Surrogate-model predictions

We ran ML-r2SCAN+rVV10 on Pnma IrSi(011) on Fm-3m LiBr(100) (remark: this method failed a lab check: work of separation) and found that its W_sep is 0.37 J m⁻².
We ran ML-r2SCAN+rVV10 on PdSb2(100) with a LaPd3(100) overlayer and found that its W_sep is 2.42 J m⁻².